Approximate values from a learned model for real and hypothetical materials.

With ML-vdW-DF3-opt2, we obtain for Cd2SiAg2S9 in I-42m a predicted smallest direct gap of 1.63 eV.
With ML-HSE06, we obtain for CdZnSm4Ba2O10 in P1 (remark: 4f levels left out) a predicted smallest direct gap of 4.49 eV.